Estimates, from a fitted model

# ML-estimated volume per atom V₀ [Å³]; ML-estimated bulk modulus B [GPa]
Cd17Sm2Br3: 24.0, 48.0
B4SiMnC8H8F6: 11.69, 14.3
H8C16Se3: 12.09, 10.4
LiAlCr2O8: 12.22, 53
CsFe3Se5: 25.9, 19.5
KCr5Se8: 21.0, 56
LiSmCr2O8: 13.36, 79
Sr0.23Cs0.77Co2Se3: 25.6, 25.2